Estimated by a model fitted to DFT

We ran estimated HSE06 on a single W atom replacing Zr directly beside La at a site normally held by Zr in monoclinic ZrO2 and found that its pair binding energy at total charge 0 is 0.42 eV.

We ran estimated HSE06 on a nearest-neighbor pair of a Li interstitial and a Cl_C substitution in 4H-SiC [P63mc] and found that its binding energy in the neutral charge state is 1.8 eV.